Crystal, Symmetry, Theory, Estimated E_g [eV]
K2Li2TiO4, P21/c, ML-HSE06, 5.88
Lu4Sc2AlGaO12, P21/m, ML-HSE06, 5.72
ScLuCO, P63mc, ML-DD-RSH-CAM, 1.16
Mn3AgF10, P21, ML-HSE06, 1.93